Surrogate-model predictions

Compound	Space group	Case	Method	Result
2H-WSe₂	-	N incorporated on the Se sublattice complexed with P incorporated on the Se sublattice (N_Se–P_Se)	ML-HSE06	binding energy E_b (> 0 is attractive) for neutral pair from neutral constituents 0.37 eV
4H-SiC	-	F incorporated on the Si sublattice complexed with Mg incorporated on the Si sublattice (F_Si–Mg_Si)	ML-predicted HSE06	binding energy E_b (> 0 is attractive) for neutral pair from neutral constituents 3.53 eV
2H-MoS₂	P6₃/mmc	F incorporated on the S sublattice complexed with Zn incorporated on the Mo sublattice (F_S–Zn_Mo)	ML-predicted HSE06	binding energy E_b (> 0 is attractive) for (F_S-Zn_Mo)′ formed from F_S× + Zn_Mo′ 1.75 eV
tetragonal SrTiO₃	I4/mcm	In incorporated on the Ti sublattice complexed with Sb incorporated on the Sr sublattice (In_Ti–Sb_Sr)	estimated HSE06	binding energy E_b (> 0 is attractive) for E_F = E_v + E_g/2 0.19 eV
monoclinic HfO2	P21/c	N on O's site next to interstitial Co	ML-estimated HSE06	binding energy E_b (> 0 is attractive) for E_F = E_v + E_g/2 0.94 eV
zinc blende SiGe	F-43m	Pt incorporated on the Si sublattice complexed with an interstitial K atom (Pt_Si–Kᵢ), an ordered alloy	surrogate HSE06	binding energy E_b (> 0 is attractive) for (Pt_Si-Kᵢ)′ formed from Pt_Si′′ + Kᵢ• 0.87 eV
wurtzite AlN	P6₃mc	Re incorporated on the Al sublattice complexed with Sc incorporated on the Al sublattice (Re_Al–Sc_Al)	ML-HSE06	binding energy E_b (> 0 is attractive) for (Re_Al-Sc_Al)× formed from Re_Al× + Sc_Al× 0.27 eV
alpha-quartz GeO₂	P3₁21	Mo incorporated on the Ge sublattice complexed with an interstitial K atom (Mo_Ge–Kᵢ)	ML-HSE06	binding energy E_b (> 0 is attractive) for neutral pair from neutral constituents 0.71 eV
Si2N2O	Cmc21	Re on Si's site next to Y on Si's site	ML-HSE06	binding energy E_b (> 0 is attractive) for (Re_Si-Y_Si)× formed from Re_Si• + Y_Si′ 1.06 eV
alpha-quartz SiO2	P3221	C on O's site next to interstitial Li	ML-HSE06	binding energy E_b (> 0 is attractive) for (C_O-Liᵢ)′ formed from C_O′′ + Liᵢ• 3.11 eV
hafnon (HfSiO₄)	-	Cd incorporated on the Si sublattice complexed with F incorporated on the O sublattice (Cd_Si–F_O)	ML-predicted HSE06	binding energy E_b (> 0 is attractive) for (Cd_Si-F_O)′ formed from Cd_Si′′ + F_O• 1.82 eV
CuAu-type InGaAs₂	-	I incorporated on the As sublattice complexed with O incorporated on the As sublattice (I_As–O_As), an ordered alloy	ML-estimated HSE06	binding energy E_b (> 0 is attractive) for (I_As-O_As)••• formed from I_As•• + O_As• -0.38 eV
InGaZnO₄ (indium gallium zinc oxide)	P2/m	As incorporated on the Ga sublattice complexed with Ge incorporated on the Zn sublattice (As_Ga–Ge_Zn), an ordered alloy	ML-predicted HSE06	binding energy E_b (> 0 is attractive) for (As_Ga-Ge_Zn)•• formed from As_Ga× + Ge_Zn•• 0.1 eV
hexagonal La2O3	P-3m1	C on La's site next to Na on La's site	estimated HSE06	binding energy E_b (> 0 is attractive) for (C_La-Na_La)′ formed from C_La• + Na_La′′ 0.58 eV
beta-Ga₂O₃	-	Hf incorporated on the Ga sublattice complexed with Mo incorporated on the Ga sublattice (Hf_Ga–Mo_Ga)	surrogate HSE06	binding energy E_b (> 0 is attractive) for (Hf_Ga-Mo_Ga)••• formed from Hf_Ga• + Mo_Ga•• -0.69 eV
anatase TiO2	I41/amd	Al on Ti's site next to Si on O's site	ML-predicted HSE06	binding energy E_b (> 0 is attractive) for Fermi level at the host's own trapped hole's level 1.31 eV
bixbyite In2O3	Ia-3	Y on In's site next to a vacancy of O	surrogate HSE06	binding energy E_b (> 0 is attractive) for (Y_In-V_O)•• formed from Y_In× + V_O•• -0.14 eV
wurtzite ZnO	-	Cl incorporated on the O sublattice complexed with Si incorporated on the Zn sublattice (Cl_O–Si_Zn)	ML-HSE06	binding energy E_b (> 0 is attractive) for (Cl_O-Si_Zn)••• formed from Cl_O• + Si_Zn•• -1.72 eV
tetragonal SnO	-	Mn incorporated on the Sn sublattice complexed with an O-site vacancy (Mn_Sn–V_O)	ML-HSE06	binding energy E_b (> 0 is attractive) for p-type limit, E_F = E_v 0.09 eV
hexagonal BN	-	Cl incorporated on the N sublattice complexed with an interstitial Cl atom (Cl_N–Clᵢ)	ML-predicted HSE06	binding energy E_b (> 0 is attractive) for n-type limit, E_F = E_c 1.14 eV
monoclinic ZrO2	P21/c	Ba on Zr's site next to Y on Zr's site	ML-predicted HSE06	binding energy E_b (> 0 is attractive) for n-type limit, E_F = E_c -0.25 eV
sapphire (Al₂O₃)	-	Mo incorporated on the Al sublattice complexed with Zr incorporated on the Al sublattice (Mo_Al–Zr_Al)	ML-estimated HSE06	binding energy E_b (> 0 is attractive) for (Mo_Al-Zr_Al)•• formed from Mo_Al• + Zr_Al• -0.17 eV
diamond cubic Si	-	substitutional Au complexed with an interstitial Cl atom (Au_Si–Clᵢ)	surrogate HSE06	binding energy E_b (> 0 is attractive) for (Au_Si-Clᵢ)•• formed from Au_Si• + Clᵢ• 0.67 eV
zinc-blende InP	F-43m	Hf on In's site next to Se on P's site	surrogate HSE06	binding energy E_b (> 0 is attractive) for (Hf_In-Se_P)•• formed from Hf_In• + Se_P• -0.44 eV